{"formula": "cubic La6InGa19Pd9 intermetallic", "sg": "F-43m, cubic", "xc": "ML-DFT-r2SCAN", "bulk elastic modulus [GPa]": 96}
{"formula": "orthorhombic CaBiO2F", "sg": "Cmcm, orthorhombic", "xc": "ML-DFT-r2SCAN", "bulk elastic modulus [GPa]": 64}
{"formula": "tetragonal ZrTi3Cu5Se11 (zirconium titanium copper selenide)", "sg": "I4_1md, tetragonal", "xc": "ML-r²SCAN+rVV10", "bulk elastic modulus [GPa]": 58}
{"formula": "trigonal KTlIn2S4 (potassium thallium indium sulfide)", "sg": "P3m1, trigonal", "xc": "ML-DFT-r2SCAN", "bulk elastic modulus [GPa]": 43}